Output of a DFT surrogate for possibly hypothetical materials (not simulated directly):

Calculations on Hf₂Pd₄Rh₉ (Pnnm, No. 58) with ML-DFT-r2SCAN yield a modulus of rigidity of 95 GPa.
Calculations on ZnHfWO₆ (P4̄2₁m, No. 113) with ML-DFT-r2SCAN yield a r2SCAN electronic dielectric constant of 5.00.
With ML-DFT-r2SCAN, we obtain for Sr₅Li₂N₇ (P1̄, No. 2) an ε_inf of 7.11.
Calculations on Mg₃Ga₁₀Cu₅ (P6/mmm, No. 191) with ML-DFT-r2SCAN yield an average linear thermal expansivity at room temperature of 19.7 10⁻⁶/K.
With ML-DFT-r2SCAN, we obtain for ZrRhB₄ (Pbam, No. 55) a free-carrier plasma frequency of 3.29 eV.
With an ML model of a dielectric-dependent hybrid with spin–orbit coupling, we obtain for the KTaₓNb₁₋ₓO₃ (x = 0.25)–LaAlₓLu₁₋ₓO₃ (x = 0.25) heterointerface, strained to SrSnO₃ (001) (remark: this method failed a lab check) a valence-band edge of KTa₀.₂₅Nb₀.₇₅O₃ above that of LaAl₀.₂₅Lu₀.₇₅O₃ of -0.26 eV.
With ML-r²SCAN+rVV10, we obtain for a cubic YMg (100)/hexagonal Na₃As (101̄1) stack (remark: this method failed a lab check) a work of interfacial separation of 0.98 J/m².
Calculations on SrYAgTe2S (Cmcm) with ML-r²SCAN+rVV10 yield an average electron effective mass of 0.56 m0.
Calculations on ZnTe/In0.1875Al0.8125As0.25Sb0.75 on InP(001) with ML-HSE06 with spin–orbit coupling (remark: this method failed a lab check) yield a conduction-band edge of In₀.₁₈₇₅Al₀.₈₁₂₅As₀.₂₅Sb₀.₇₅ above that of ZnTe of -0.43 eV.
Calculations on TlSrHfSbO₆ (F4̄3m, No. 216) with ML-DFT-r2SCAN yield an average electron effective mass of 0.40 m0.
With ML-DD-RSH-CAM, we obtain for Br on Se's site in SiSe2 (P21/c) (remark: further charges may be stable) a (0/-1) thermodynamic transition level above the valence band edge of 2.72 eV.
Calculations on La2Tm3Ru2 (I4/mmm) with ML-DFT-r2SCAN yield a ΔEf of -0.34 eV per atom.